Estimated by a model fitted to DFT

Calculations on a Ti3InN(110) [Pm-3m]/SnF4(001) [I4/mmm] junction with estimated r2SCAN+rVV10 (remark: this method failed a lab check: work of separation) yield a W_sep of 4.95 J m-2.